Estimates for ideal, clean interfaces

Within ML-estimated r2SCAN+rVV10, TiAl-terminated Ti₃AlC(001) with a Ru(0001) overlayer (remark: this method has passed no lab check, and failed one on pairs that react) is found to have a work of interfacial separation per unit area of 4.38 J/m2.

P21/m MoTe2(001) on Pm-3m MgAu(110) was studied in ML-estimated r2SCAN+rVV10, where its interface separation energy equals 0.76 J/m2.

bcc Na(110)/tetragonal YB₄(001) was studied in ML-estimated r2SCAN+rVV10, where its interface separation energy equals 2.26 J/m2.

Within ML-estimated r2SCAN+rVV10, cubic CsAu(110)/cubic BaSnO₃(100) is found to have an interface separation energy of 0.98 J/m2.

Within ML-estimated r2SCAN+rVV10, tetragonal CuAu(101)/hexagonal Re(0001) is found to have an interface separation energy of 3.71 J/m2.

Within ML-estimated r2SCAN+rVV10, rock salt-structured TaN(001) with a Ti(0001) overlayer (remark: this method has passed no lab check, and failed one on pairs that react) is found to have a work of interfacial separation per unit area of 3.69 J/m2.

cubic RbCaF₃(110)/orthorhombic Rb₂PtS₂(011) was studied in ML-estimated r2SCAN+rVV10, where its interface separation energy equals 0.54 J/m2.

hexagonal TaSi₂(101̄1)/cubic RuSi(100) was studied in ML-estimated r2SCAN+rVV10 (remark: this method failed a lab check: work of separation), where its interface separation energy equals 3.51 J/m2.

tetragonal TiAl(101)/monoclinic ZnSiO₃(110) was studied in ML-estimated r2SCAN+rVV10 (remark: this method failed a lab check: work of separation), where its interface separation energy equals 1.86 J/m2.

fluorite-type PtIn₂(110)/pyrite-type PdSb₂(100) was studied in ML-estimated r2SCAN+rVV10, where its interface separation energy equals 1.39 J/m2.

Within ML-estimated r2SCAN+rVV10, fcc Al(100)/tetragonal AgAuF₄(100) (remark: this method failed a lab check: work of separation) is found to have an interface separation energy of 4.09 J/m2.

cubic MgAg(100)/X₁-La₂SiO₅(010) was studied in ML-estimated r2SCAN+rVV10 (remark: this method failed a lab check: work of separation), where its interface separation energy equals 0.89 J/m2.

Fm-3m Ag(100) on Fd-3m LaPt2(100) was studied in ML-estimated r2SCAN+rVV10, where its interface separation energy equals 2.46 J/m2.

hexagonal Zr(0001)/D022 NbGa₃(001) was studied in ML-estimated r2SCAN+rVV10, where its interface separation energy equals 3.83 J/m2.

Within ML-estimated r2SCAN+rVV10, hexagonal PtSn(101̄1)/WC-type MoP(101̄1) is found to have an interface separation energy of 2.72 J/m2.

Within ML-estimated r2SCAN+rVV10, PtCoO₂(112̄0) with a Sb(0001) overlayer (remark: this method has passed no lab check, and failed one on pairs that react) is found to have a work of interfacial separation per unit area of 1.42 J/m2.